Estimated by a model fitted to DFT

ML-r2SCAN+rVV10 predicts that the rhombohedral LaCuO2(11-20)/cubic strontium sulfide (100) interface has a work of separation of 0.6 J/m².
ML-r2SCAN+rVV10 gives P63/mmc Hf(10-11) on Pnma SrSnO3(001) (remark: this method failed a lab check: work of separation) a work of separation of 4.5 J/m².
ML-r2SCAN+rVV10 predicts that the orthorhombic Pd2B(110)/NaCl-type lanthanum bismuthide (100) interface has a work of separation of 1.7 J/m².
ML-r2SCAN+rVV10 predicts that the MAX-phase Zr2InN(10-10)/tetragonal zirconium dihydride (112) interface has a work of separation of 2.4 J/m².
ML-r2SCAN+rVV10 predicts that Im-3m V(110) on I41/amd WB(112) has a work of separation of 6 J/m².
ML-r2SCAN+rVV10 gives the cubic TbHg(100)/trigonal tantalum hemicarbide (0001) interface a work of separation of 3.3 J/m².
ML-r2SCAN+rVV10 predicts that the hexagonal cobalt(0001)/cubic magnesium stannide (111) interface (remark: this method failed a lab check: work of separation) has a work of separation of 1.8 J/m².
ML-r2SCAN+rVV10 predicts that the hexagonal Ta2AlC(0001)/rhombohedral KLaTe2(10-14) interface (remark: this method failed a lab check: work of separation) has a work of separation of 1.4 J/m².